Estimates, from a fitted model

# ML-estimated lattice part of the thermal conductivity [W/mK]; ML-estimated enthalpy of formation from the elements [eV/atom]; ML-estimated incompressibility [GPa]; ML-estimated room-temperature thermal conductivity [W/m·K]; ML-estimated Debye temperature [K]
Hf6MnSb2: 7.4, -0.51, 120, 10, 254
FeBi0.08Sb1.92Te: 1.5, -0.17, 56, 2.0, 224
CrAuGe: 1.6, -0.07, 100, 5.5, 227
Al2NiS4: 9, -1.1, 52, 4.5, 346
InGa3As4: 15, -0.37, 69, 10, 308
Ce0.91FeRh3Sb11.97: 1.7, -0.40, 90, 1.7, 259
Dy3Be0.5SiS6.72O0.28: 1.4, -1.9, 79, 1.1, 313
Li0.64Na0.36MgP (F-43m): 4.0, -0.8, 50, 4.9, 509
Ta0.81CoAs0.7Sb0.3: 3.9, -0.42, 160, 3.7, 337
Ta0.81CoSb0.6Bi0.4 (F-43m): 2.7, -0.22, 140, 3.4, 289
NaCu4Si2: 2.7, -0.12, 90, 30, 349
RuGe0.2As2Te0.8: 2.9, -0.35, 100, 3.3, 311
Fe2.71AsPd0.29: 2.7, -0.15, 140, 6.7, 291
SnSbPt: 4.6, -0.51, 120, 4.4, 259
ZrCd2S2: 2.3, -1.1, 56, 5.1, 240
Mn2NiP5: 12, -0.44, 120, 7.2, 533
ScZnAu: 4.1, -0.67, 110, 26, 273
Ca0.9212La0.0588Fe4Sb12.08: 1.5, -0.19, 90, 1.8, 295
Ca0.094Yb0.846Fe4Sb12.07: 1.2, -0.19, 90, 1.5, 286
Eu0.92Fe4As0.2408Sb11.7992 (Im-3): 1.6, -0.21, 90, 1.7, 283
Ta5.5Nb0.5Fe7: 9, -0.16, 240, 7.3, 366
FeSn6Te2: 1.4, -0.15, 53, 7.3, 199
SnVCo: 10, -0.21, 140, 11, 398
TiGe2In: 4.0, -0.34, 100, 26, 341